At the ML-r²SCAN level, a dilute Y solute in Rh [Fm-3m] shows a solution energy relative to the elemental solute of -1.12 eV.

According to ML-HSE06 + SOC, the Al0.3125Ga0.6875P/Al0.1875Ga0.8125As interface grown on AlAs0.875P0.125(001) (remark: this method failed a lab check) has an Ev(Al0.3125Ga0.6875P) - Ev(Al0.1875Ga0.8125As) of -0.39 eV.

At the ML-HSE06 + SOC level, AlAs0.3125P0.6875/Al0.3125Ga0.6875P on GaP(001) (remark: this method failed a lab check) shows an Ec(Al0.3125Ga0.6875P) - Ec(AlAs0.3125P0.6875) of 0.42 eV.

At the ML-r²SCAN level, LaPdIn2 [Pmmn] shows a plasma energy ħω_p of 3.33 eV.

According to ML-HSE06 + SOC, the Cd0.75Mg0.25Te/Cd0.25Mg0.75Te interface grown on ZnTe(001) (remark: this method failed a lab check) has an Ec(Cd0.25Mg0.75Te) - Ec(Cd0.75Mg0.25Te) of 0.46 eV.

At the ML-DD-RSH-CAM level, Se on As's site in PbAs4 [P41212] (remark: further charges may be stable) shows a charge-state transition level (0/+1) referenced to the VBM of 0.76 eV.

According to ML-r²SCAN, AlCu5S4 [R3m] has a rigidity modulus of 30.1 GPa.

At the ML-r²SCAN level, Ba3Sr2Ti2V2O14 [P-31c] shows a rigidity modulus of 65 GPa.

At the ML-r²SCAN level, glassy 46.5Al2O3–42.5SiO2–11Y2O3 (mol%) (remark: a learned potential made the glass) shows a formation energy E_f of -3.17 eV/atom.

At the ML-HSE level, F6PdZr [R-3m] shows a high-frequency dielectric constant of 2.34.

According to an ML model of a dielectric-dependent hybrid + SOC, β-Ga2O3/β-Al1.25In0.5Ga0.25O3 on β-Al1.5Ga0.5O3(001) (remark: this method failed a lab check) has an Ev(β-Ga2O3) - Ev(β-Al1.25In0.5Ga0.25O3) of -0.02 eV.

At the ML-r²SCAN+rVV10 with HSE06 band edges level, a N_O center in CdGa4OSb4 [R3m] (under the most favorable growth conditions for the defect) (remark: further charges may be stable) shows a formation energy for EF in the middle of the band gap of 0.91 eV.

According to ML-r²SCAN, CaO6P2 [Pmm2] has a κL (avg., isotopically pure, 300 K, r2SCAN-BTE) of 1.93 W m-1 K-1.

At the ML model of the study of adsorption in HSE06+D4 (starting from r²SCAN's structures) level, the (001) surface of PdCo3Si [Cmcm] shows a NH3 adsorption energy (HSE06+D4) of -0.95 eV.

According to ML-r²SCAN, P3Zr7 [Pmma] has an E_form of -1.04 eV/atom.

At the ML-r²SCAN level, the (331) face of FeN7 [Fm-3m] shows a surface formation energy of 0.11 J m⁻².

According to ML-r²SCAN with hybrid band edges, Ga2AsP covered by amorphous Nb0.8Zr0.2O2.4 (remark: a learned potential made the glass; this method failed a lab check) has an electron injection barrier of 0.25 eV.

At the ML-r²SCAN+rVV10 with HSE06 band edges level, a CuZn(110) contact to tungsten disulfide monolayer (remark: this method failed a lab check) shows an n-type SBH of 0.56 eV.

At the ML-r²SCAN+rVV10 level, Br4CsGeK [I4mm] shows an electron band mass of 0.255 m_e.

According to ML-r²SCAN, Al2Ga4Pd [I4/mmm] has a predicted E_gap of 0.00 eV.

At the ML-HSE06 on a learned potential's paths level, interstitial Mg (Mg_i) diffusion in BMgNaO3 [C2/c] (ion charge: 2, path: the easiest) shows a migration barrier Em of 0.47 eV.

According to ML-r²SCAN+rVV10, Ge3Ni2Sr3 [Cmcm] has a rigidity modulus of 28.4 GPa.

According to ML-r²SCAN, Al2N3Zr [Cmc21] has a predicted E_gap of 0.00 eV.

According to ML-r²SCAN+U, the (001) face of MoO5Zn4 [I4/m] has a surface formation energy of 0.68 J m⁻².

At the ML-r²SCAN+rVV10 level, the (100) surface of AgW2(NO2)F14 [Pa-3] shows a surface formation energy of 0.17 J m⁻².

According to ML-r²SCAN, Ba4CaW3O12 [P-6] has an E_form of -2.79 eV/atom.

According to ML-r²SCAN and r²SCAN+rVV10, Cs2SeBr6 [I4/m] has an εs of 8.4.

At the ML-r²SCAN level, H7Sr2Te3Y3 [C2/m] shows an electron band mass of 0.62 m_e.

At the ML-r²SCAN+U level, the (111) face of CoMn2O3 [C2/m] (from the bulk band edges) shows an IP of 4.10 eV.

At the ML-r²SCAN with HSE06 band edges level, a Fe_Ga center in FeGa2S3Se [P1] (under the most favorable growth conditions for the defect) (remark: further charges may be stable) shows a formation energy for EF in the middle of the band gap of 0.24 eV.

According to ML-HSE, TaNbO4 [C2/m] has a high-frequency dielectric constant of 6.46.

According to ML-r²SCAN, the (101) face of Hg3O6V2 [P-1] has an IP of 6.94 eV.